Estimates, from a fitted model

# ML-estimated shear modulus [GPa]; ML-estimated volume per atom [Å³ per atom]
In1.6Al0.4S3: 23.5 22.7
Ba0.42Ni4Sb10.31Sn1.69: 43.3 23.1
FBr: 6.0 21.9
Al6Si: 27.9 16.43
Ta5Ge3: 102 16.50
Hf2In0.53Sn0.47Ge: 61 20.0
YbInSn: 25.1 26.9
HfTe: 63 22.9
Ag0.7I0.3Cl: 5.6 25.5
Cu4Ca3Ge4: 43.0 18.83
Sm2SrLu2O7: 74 14.43
Mn5Si0.1P0.9Ga2: 65 13.18
Mo3Cr2Ba3O18: 18.9 15.46
Mg3Al2Ge3O12: 85 9.87
Sr3V3BiO12: 33.3 14.75
KH0.83F0.17: 10.6 22.3
PdSc3C: 51 17.37
MoCu4InMn: 58 14.15
P-43n As4Cu4Ti: 40.0 16.69
ZrN0.187P0.748: 86 16.91
CuMg(CO3)2: 55 9.43
Nb0.77W0.23C: 203 10.92
Hf0.8Ti0.2Fe2: 83 14.08
Dy4EuBe2O9: 73 12.36